Read every value below as a machine-learned estimate of what the stated method would give, not as a calculation or measurement. Some random noise has been added.

The pairing energy (isolated neutral defects minus neutral pair, positive if bound) that ML-estimated HSE06 assigns to cubic BN with an extra Cl atom between lattice sites sitting right next to the O_i defect is 2.9 eV.
If ML-estimated HSE06 is used for Ta substituting for Zr adjacent to one Ta atom in place of a host Zr atom in zircon, ZrSiO4, the resulting neutral-pair binding energy (positive when the pair is more stable than its separate neutral parts) is 0.43 eV.
Turning to the 1NN complex of Si at a site normally held by Ge with a single F atom replacing O in quartz-type GeO2, the ML-estimated HSE06 binding energy (separated minus paired, all defects neutral) amounts to 0.9 eV.
If you need the binding energy for the nearest-neighbour pair of one Al atom in an interstitial position and one Mg atom in place of a host La atom in LaAlO3 (remark: all defects neutral), ML-estimated HSE06 gives 6.75 eV.
Checked the ML-estimated HSE06 binding energy (separated minus paired, all defects neutral) for the first-neighbour pair formed by the Zr-on-Cd substitution and interstitial Ru in zinc-blende CdTe and got 2.6 eV.
